# Output of a DFT surrogate for real and hypothetical materials (not simulated directly)

compound	space group	case	functional	result
RbSc22C17	P-1	(011) slab	ML-DFT (r2SCAN)	WF 3.0 eV
Nb3Ga on ZnO(0001)	-	-	ML-DFT (r2SCAN)	interfacial energy γ -1.5 J/m²
Li6Cr9Au3O19	C2	(51-1) slab, from the bulk band edges	ML-r²SCAN+U	ionisation energy 4.8 eV
Sr2CaS3	Immm	-	ML-r²SCAN+rVV10	ΔHf -2.5 eV atom⁻¹